Estimated by a model fitted to DFT

Task: estimate the surrogate r2SCAN+rVV10 result for Pm-3m MgAu(110) on Pnma Co2Si(101).
Answer: work of separation 2.7 J/m²

Task: estimate the surrogate r2SCAN+rVV10 result for the Cu6Sn5(100)/titanium nickel tin (110) interface (remark: this method failed a lab check: work of separation).
Answer: work of separation 2.5 J/m²

Task: estimate the surrogate r2SCAN+rVV10 result for a tin(100)/orthorhombic perovskite-type strontium stannate (001) stack (remark: this method failed a lab check: a work of adhesion's change between two substrates).
Answer: work of separation 1.2 J/m²

Task: estimate the surrogate r2SCAN+rVV10 result for Pnma GdScO3(100) on Fm-3m HgF2(110).
Answer: work of separation 2.6 J/m²

Task: estimate the surrogate r2SCAN+rVV10 result for the V6Si5(110)/trititanium aluminide (10-10) interface.
Answer: work of separation 4.1 J/m²

Q: What does surrogate r2SCAN+rVV10 give for the aluminum fluoride (11-20)/thallium antimony telluride (0001) interface?
A: The work of separation is 0.2 J/m².

Task: estimate the surrogate r2SCAN+rVV10 result for I4/mmm In(001) on P3121 BeF2(10-11) (remark: this method failed a lab check: work of separation).
Answer: work of separation 0.4 J/m²

Task: estimate the surrogate r2SCAN+rVV10 result for the CaCd2As2(0001)/gallium phosphide (110) interface.
Answer: work of separation 0.7 J/m²